SrZnCa [P312] was studied in ML-r²SCAN, where its volume-normalized absorption cross section of a small nanosphere in water (400–700 nm) equals 56 μm²/μm³. Within ML-r²SCAN, La2Pt4GaPd3 [P-421m] is found to have a longitudinal sound velocity v_L of 3.9 km s⁻¹. Within ML-r²SCAN+U, MnSbNb₂O₇ [C2] is found to have a largest phonon band gap of 21 cm-1. ScCuGe [Pnma] was studied in ML-r²SCAN, where its F_vib(200 K) equals 12 meV per atom.